Estimated by a model fitted to DFT

We ran ML-predicted r2SCAN on O-site I with an adjacent O vacancy [+1] in wurtzite ZnO and found that its migration barrier is 2.63 eV.
When interstitial Sb diffusion in ZrO2 (space group P21/c) (monoclinic, charge +1) is calculated with surrogate r2SCAN, the energy barrier for diffusion (excluding formation) is 2.42 eV.
We ran ML-HSE06 on the Ta_C-V_C pair with charge 0 in SiC (space group F-43m) (3C) and found that its migration energy is 5.24 eV.
When the +1 state of diffusing B interstitials in YF3 (space group Pnma) (orthorhombic) is calculated with estimated r2SCAN, the migration barrier is 1.06 eV.
We ran surrogate r2SCAN on migration of interstitial Co in AlAs (space group F-43m) (zinc-blende, charge 0) and found that its energy barrier for diffusion (excluding formation) is 0.44 eV.
We ran surrogate r2SCAN on diffusing Hf interstitials in the +2 charge state in GaAs (space group F-43m) (zinc-blende) and found that its migration enthalpy is 1.59 eV.
We ran surrogate HSE06 on interstitially diffusing As, q = -1 in Sc2O3 (space group Ia-3) (bixbyite) and found that its energy barrier for diffusion (excluding formation) is 1.22 eV.
We ran estimated HSE06 on Ge_i in charge state +2 in GaSb (space group F-43m) (zinc-blende) and found that its long-range migration barrier is 1.16 eV.